At the ML model of the study of a defect (r2SCAN, against HSE06's band edges) level, an interstitial Zn atom in RuInSi2P5 in P1 (remark: further charges may be stable) shows a defect formation energy at mid-gap under the most favorable growth conditions of 2.3 eV.

According to ML-r2SCAN with HSE06 band edges, Br replacing O in calcium sulfate in Cmcm (defect formation energy minimized over growth conditions) (remark: further charges may be stable) has an energy of defect formation with the Fermi level at the gap centre of 2.8 eV.